ZrW2/AlN(000-1) interface
functional: ML-r2SCAN
interface energy: 1.71 J/m²

Ti/InGaAs2(001) interface
functional: ML-r2SCAN
interface energy: -1.04 J/m²

Nb3Pt/InAlAs2(110) interface
functional: ML-r2SCAN
interface energy: 0.87 J/m²

IrGe/AlN(000-1) interface
functional: ML-r2SCAN
interface energy: 2.04 J/m²

Mg2Au/CdZnTe2(001) interface
functional: ML-r2SCAN
interface energy: 0.12 J/m²

PtPb4/AlN(0001) interface
functional: ML-r2SCAN
interface energy: 1.99 J/m²

Ti3AlC2/Ga2AsSb(110) interface
functional: ML-r2SCAN
interface energy: -0.66 J/m²

Nb4N5/CdTe(001) interface
functional: ML-r2SCAN
interface energy: 1.31 J/m²

VN/ZnO(000-1) interface
functional: ML-r2SCAN
interface energy: -1.00 J/m²

LaSn3/GaN(0001) interface
functional: ML-r2SCAN
interface energy: 0.84 J/m²

ErSi/6H-SiC(0001) interface
functional: ML-r2SCAN
interface energy: 2.04 J/m²

ErS/Ge(100) interface
functional: ML-r2SCAN
interface energy: 0.50 J/m²

ScB2/GaSb(110) interface
functional: ML-r2SCAN
interface energy: 1.16 J/m²

TiPdGe/SiGe(110) interface
functional: ML-r2SCAN
interface energy: 0.86 J/m²

LaSi/diamond(100) interface
functional: ML-r2SCAN
interface energy: 3.58 J/m²

RhSn2/Si(111) interface, with segregated Sb
functional: ML-r2SCAN
interface energy: 0.57 J/m²